{"compound": "CaZn2P2(10-11) (P-3m1) grown on Ca2Ge(001) (Pnma), fit 2", "method": "ML-r²SCAN+rVV10 with HSE06 band edges", "valence band offset (CaZn2P2 relative to Ca2Ge) [eV]": -0.7}
{"compound": "LiF(100) (Fm-3m) grown on GeS(100) (Pnma)", "method": "ML-r²SCAN+rVV10 with HSE06 band edges", "valence band offset (LiF relative to GeS) [eV]": -4.5}
{"compound": "Ba3V2O8(01-12) (R-3m) grown on Ge(110) (Fd-3m), fit 3", "method": "ML-r²SCAN+rVV10 with HSE06 band edges", "valence band offset (Ba3V2O8 relative to Ge) [eV]": -4.3}
{"compound": "CaF2(111) (Fm-3m) grown on CdTe(110) (F-43m)", "method": "ML-r²SCAN+rVV10 with HSE06 band edges", "valence band offset (CaF2 relative to CdTe) [eV]": -4.6}
{"compound": "Cmcm La3TaO7(110) on R-3m NaRhO2(10-14)", "method": "ML-r²SCAN+rVV10 with HSE06 band edges", "valence band offset (La3TaO7 relative to NaRhO2) [eV]": -1.0}
{"compound": "Fm-3m ZrO2(110) on Pbcn BiVO4(010)", "method": "ML-r²SCAN+rVV10 with HSE06 band edges", "valence band offset (ZrO2 relative to BiVO4) [eV]": 0.4}
{"compound": "Ba4As2O(001) (I4/mmm) grown on BaO(100) (Fm-3m)", "method": "ML-r²SCAN+rVV10 with HSE06 band edges", "valence band offset (Ba4As2O relative to BaO) [eV]": 1.9}
{"compound": "BaHCl(001) (P4/nmm) grown on Cu2ZnSnS4(100) (I-4)", "method": "ML-r²SCAN+rVV10 with HSE06 band edges", "valence band offset (BaHCl relative to Cu2ZnSnS4) [eV]": 0.0}
{"compound": "CaMg2Sb2(0001) (P-3m1) grown on Si(110) (Fd-3m), fit 2", "method": "ML-r²SCAN+rVV10 with HSE06 band edges", "valence band offset (CaMg2Sb2 relative to Si) [eV]": 0.1}
{"compound": "Cs2PbCl6(110) (Fm-3m) grown on YOF(0001) (R-3m)", "method": "ML-r²SCAN+rVV10 with HSE06 band edges", "valence band offset (Cs2PbCl6 relative to YOF) [eV]": -1.1}
{"compound": "Mg2NF(001) (I41/amd) grown on Te(10-10) (P3121)", "method": "ML-r²SCAN+rVV10 with HSE06 band edges", "valence band offset (Mg2NF relative to Te) [eV]": -1.0}
{"compound": "LiCl(100) (Fm-3m) grown on WS2(0001) (P63/mmc)", "method": "ML-r²SCAN+rVV10 with HSE06 band edges", "valence band offset (LiCl relative to WS2) [eV]": -2.4}
{"compound": "HfO2(010) (Pbca) grown on Ba2HfS4(001) (I4/mmm)", "method": "ML-r²SCAN+rVV10 with HSE06 band edges", "valence band offset (HfO2 relative to Ba2HfS4) [eV]": -1.8}
{"compound": "Bi2Se3(0001) (R-3m) grown on In5Cl9(10-11) (R-3c)", "method": "ML-r²SCAN+rVV10 with HSE06 band edges", "valence band offset (Bi2Se3 relative to In5Cl9) [eV]": 1.2}
{"compound": "MoS2(0001) (R3m) grown on ZrSe3(001) (P21/m)", "method": "ML-r²SCAN+rVV10 with HSE06 band edges", "valence band offset (MoS2 relative to ZrSe3) [eV]": 0.1}
{"compound": "Sr3P2O8(0001) (R-3m) grown on Nd2O2Te(101) (I4/mmm)", "method": "ML-r²SCAN+rVV10 with HSE06 band edges", "remark": "4f levels left out", "valence band offset (Sr3P2O8 relative to Nd2O2Te) [eV]": -3.3}
{"compound": "I4/mmm La2O2Te(103) on Fm-3m K2PdCl6(110)", "method": "ML-r²SCAN+rVV10 with HSE06 band edges", "valence band offset (La2O2Te relative to K2PdCl6) [eV]": 2.0}
{"compound": "Amm2 KNbO3(010) on R-3m CdCl2(0001)", "method": "ML-r²SCAN+rVV10 with HSE06 band edges", "valence band offset (KNbO3 relative to CdCl2) [eV]": 1.4}
{"compound": "Ag2BaS2(0001) (P-3m1) grown on ZrMo2O8(20-1) (C2/c)", "method": "ML-r²SCAN+rVV10 with HSE06 band edges", "valence band offset (Ag2BaS2 relative to ZrMo2O8) [eV]": 3.4}
{"compound": "MgPdF6(01-12) (R-3) grown on CdCN2(01-12) (R-3m)", "method": "ML-r²SCAN+rVV10 with HSE06 band edges", "valence band offset (MgPdF6 relative to CdCN2) [eV]": -3.3}
{"compound": "SrMg2As2(0001) (P-3m1) grown on Sb2Te3(0001) (R-3m)", "method": "ML-r²SCAN+rVV10 with HSE06 band edges", "valence band offset (SrMg2As2 relative to Sb2Te3) [eV]": 0.3}
{"compound": "R3m InSe(0001) on C2/m BaBiO3(10-1)", "method": "ML-r²SCAN+rVV10 with HSE06 band edges", "valence band offset (InSe relative to BaBiO3) [eV]": -0.5}
{"compound": "LaAsTe(001) (Pnma) grown on MoTe2(0001) (P63/mmc)", "method": "ML-r²SCAN+rVV10 with HSE06 band edges", "valence band offset (LaAsTe relative to MoTe2) [eV]": 0.8}
{"compound": "GeTe(11-20) (R3m) grown on InSb(110) (F-43m)", "method": "ML-r²SCAN+rVV10 with HSE06 band edges", "valence band offset (GeTe relative to InSb) [eV]": 0.2}
{"compound": "GaSe(0001) (P-6m2) grown on Ba2ZnAs2(010) (Ibam)", "method": "ML-r²SCAN+rVV10 with HSE06 band edges", "valence band offset (GaSe relative to Ba2ZnAs2) [eV]": -1.5}
{"compound": "R-3m RbTmS2(0001) on Aea2 Si2CN4(100)", "method": "ML-r²SCAN+rVV10 with HSE06 band edges", "remark": "4f levels left out", "valence band offset (RbTmS2 relative to Si2CN4) [eV]": 3.7}
{"compound": "F-43m CdS(100) on R-3m Sr2NI(10-14)", "method": "ML-r²SCAN+rVV10 with HSE06 band edges", "valence band offset (CdS relative to Sr2NI) [eV]": -1.1}
{"compound": "NaBr(110) (Fm-3m) grown on Na2Te(111) (Fm-3m)", "method": "ML-r²SCAN+rVV10 with HSE06 band edges", "valence band offset (NaBr relative to Na2Te) [eV]": -2.1}
{"compound": "La2Zr2O7(110) (Fd-3m) grown on HfO2(100) (P42/nmc)", "method": "ML-r²SCAN+rVV10 with HSE06 band edges", "valence band offset (La2Zr2O7 relative to HfO2) [eV]": -0.1}
{"compound": "P2/c InNbO4(110) on C2/c Y2SiO5(10-1)", "method": "ML-r²SCAN+rVV10 with HSE06 band edges", "valence band offset (InNbO4 relative to Y2SiO5) [eV]": -0.1}
{"compound": "NaCl(100) (Fm-3m) grown on Ga2O3(100) (C2/m), fit 2", "method": "ML-r²SCAN+rVV10 with HSE06 band edges", "valence band offset (NaCl relative to Ga2O3) [eV]": 0.1}
{"compound": "HfO2(111) (Fm-3m) grown on CrSBr(001) (Pmmn)", "method": "ML-r²SCAN+rVV10 with HSE06 band edges", "valence band offset (HfO2 relative to CrSBr) [eV]": -0.4}